| formula | space group | theory | remark | result |
|---|---|---|---|---|
| non-crystalline Fe0.85Si0.03B0.12 | - | ML-r²SCAN | a learned potential made the glass; the modulus is about 15% above a fully relaxed glass's | Young's modulus 159 GPa |
| ScTaNbNiC4 | Amm2 | ML-r²SCAN | - | energy of formation -0.44 eV per atom |